Approximate values from a learned model.

* FeNb3S6 [P6322], (21-30) surface: ML-RPBE H adsorption energy (RPBE) -0.36 eV
* hexagonal Li₂Rh₉B₆ [P6/mmm], (213̄1) face: an ML model of the study of adsorption in HSE06+D4 (starting from r²SCAN+rVV10's structures) COOH adsorption energy (HSE06+D4) -2.08 eV
* cubic BaGa₅O₈ [F4̄3m], (111) face: ML-RPBE H adsorption energy (RPBE) -0.04 eV
* orthorhombic YFeGe [Pnma], (101) face: ML-r²SCAN H₂O adsorption energy (r2SCAN) -1.06 eV